Values estimated by a neural network for real and hypothetical materials (not calculations):

crystal & symmetry & case & theory & remark & result \\
\hline
Y6Mg23As & Fm-3m, no. 225 & neutral point defect V(Y), Y-rich conditions & ML-r2SCAN meta-GGA & - & E_form 2.47 eV \\
amorphous As40Ga13Se47 & - & - & ML-r2SCAN+D3 & a learned potential made the glass & formation energy -0.16 eV/atom \\
Ga–As–Se glass (25 at.% Ga, 3 at.% As and 72 at.% Se) & - & - & an ML model of a learned potential & - & density 4.43 g/cm3 \\
interface of Al0.5625Ga0.4375As0.75P0.25 with Al0.625Ga0.375As on AlP(001) & - & - & ML-HSE06+SOC & this method failed a lab check & conduction band step from Al0.5625Ga0.4375As0.75P0.25 to Al0.625Ga0.375As -0.01 eV \\
Cr6Ga3FeO24 & R-3 & - & ML-r2SCAN+U & - & incompressibility 31.2 GPa \\
FeAsO4 & I41/a & Ni on Fe's site, in the growth that favours it most & ML-r2SCAN with HSE06 band edges & further charges may be stable & midgap formation energy 1.33 eV \\
Ti4FeP & I422, no. 97 & (301)-oriented surface & ML-r2SCAN meta-GGA & - & workfunction 3.62 eV \\
Cr2MoGa & P4/mmm, no. 123 & (101)-oriented surface & ML-r2SCAN meta-GGA & - & surface energy γ 2.28 J/m^2 \\